Learned estimates of DFT results for possibly hypothetical materials (not first-principles results)

With ML-r²SCAN, we obtain for the (10-12) facet of trigonal Pr3Pd2Au4 (No. 164) a scalar surface stress ½ Tr f (positive if tensile) of 1.2 N/m. Calculations on orthorhombic In2Te2Se (No. 62) with ML-r²SCAN+rVV10 shifted to the HSE06 gap yield a zero-frequency electronic birefringence Δn(0) of 0.14. Calculations on TiNiAl4 (Cmcm) with ML-r²SCAN yield an energy of the lowest-lying plasmon of 17 eV. With ML-r²SCAN, we obtain for monoclinic Mg2P2O7 (No. 12) a RI of 1.63. With ML-r²SCAN+U, we obtain for tetragonal NiCoWO4 (No. 76) a density ρ of 7.8 g/cc. With ML-HSE06, we obtain for monoclinic TmZnBiMo4O14 (No. 11) (remark: 4f levels left out) a predicted direct gap E_g^dir of 1.7 eV. With ML-HSE06, we obtain for Ca8CoRh15O32 (P-1) a net magnetization of 0.04 T. With ML-r²SCAN, we obtain for monoclinic Cu13Si3Ni2Ge6 (No. 11) a mean sound speed of 2.7 km/s.